{"compound": "YSc3Fe6Ge10", "space_group": "P-1", "method": "ML-r²SCAN", "maximum phonon frequency [cm⁻¹]": 318}
{"compound": "tetragonal KPaSeS2", "space_group": "P4/mmm, no. 123", "method": "ML-r²SCAN with spin–orbit coupling", "E_g (r2SCAN+SOC) [eV]": 0.91}
{"compound": "rhombohedral SiTe (silicon monotelluride)", "space_group": "R3m, no. 160", "method": "ML-r²SCAN+rVV10", "real part of the dielectric function at 633 nm": 6.2}
{"compound": "K3Ba2Ra4MoS9", "space_group": "R3m", "method": "ML-r²SCAN+rVV10", "theoretical minimum κ_L [W/mK]": 0.453}
{"compound": "SrPdGe4", "space_group": "I4/mcm", "method": "ML-r²SCAN", "formation energy E_f calculated with spin–orbit coupling (SOC) [eV atom⁻¹]": -0.33}
{"compound": "orthorhombic LaYHoTaO7", "space_group": "C2221, no. 20", "method": "ML-r²SCAN", "total integrated IR intensity [km/mol]": 11887}
{"compound": "Zr4BiAs2P", "space_group": "P-6m2", "method": "ML-r²SCAN", "ε_2 at 1.5 eV excluding the intraband (Drude) term": 23.2}
{"compound": "monoclinic Cs3K2IrO6", "space_group": "C2/m, no. 12", "method": "ML-r²SCAN", "largest intraband plasma frequency [eV]": 0.95}
{"compound": "cubic La2Zn8Ni2Ru7Rh2", "space_group": "Fm-3m, no. 225", "method": "ML-r²SCAN", "elastic modulus [GPa]": 148}
{"compound": "tetragonal TlGeF4", "space_group": "P4/nmm, no. 129", "system": "at a temperature of 300 K", "method": "ML-r²SCAN+U", "lattice thermal conductivity (k_L) [W/mK]": 0.69}
{"compound": "tetragonal Ti3Y2Pt", "space_group": "P4/mmm, no. 123", "method": "ML-r²SCAN", "reflectance at a wavelength of 650 nm [%]": 58.1}
{"compound": "monoclinic MgPd4Ir2", "space_group": "C2/m, no. 12", "method": "ML-r²SCAN", "ε_2 at 1.5 eV excluding the intraband (Drude) term": 40.4}